Every entry in this file is a machine-learned estimate of what the listed functional would return, not a calculated or measured result. Some random noise has been added.

[surrogate HSE06] The binding energy E<sub>b</sub> for neutral defects (positive = bound) for a substitutional Nb impurity complexed with an interstitial Co atom in diamond cubic silicon (No. 227) is 1.8 eV.
Entry for interstitial Cu added to a vacancy decorated with three Sb on adjacent substitutional sites in diamond cubic Si (remark: all defects neutral): surrogate HSE06 incremental interstitial binding energy = 2.5 eV.
The predicted complex binding energy for neutral pair from neutral constituents (energy released on pairing) for a defect pair of Bi at the Si position and O at the Si position in zincblende SiGe (F-43m, cubic, long-range-ordered alloy), using surrogate HSE06, is 0.5 eV.
Note on the Zr_i defect bound to the dopant-decorated vacancy Bi2V in α-Ge (remark: all defects neutral): stepwise interstitial binding energy with surrogate HSE06 is 1.7 eV.
System: the complex formed by cobalt in an interstitial position and hydrogen in an interstitial position in zinc blende Si0.5Ge0.5 (an ordered alloy); functional: surrogate HSE06; pairing energy (neutral defects, positive if bound): 2.5 eV.
Within the surrogate HSE06 approximation, the overall binding energy for a complex of one vacancy and three Se on adjoining lattice sites in Si (remark: all defects neutral) takes the value about 8.00 eV.
We consider the Al2Mg2V complex in diamond cubic Si, for which the surrogate HSE06 total neutral-cluster binding energy is about 5.5 eV.
Here the binding energy of the added interstitial for an extra Cl atom between lattice sites attached to a complex of one vacancy and one N on adjoining lattice sites in Ge (remark: all defects neutral) is given by surrogate HSE06 as about 3.1 eV.
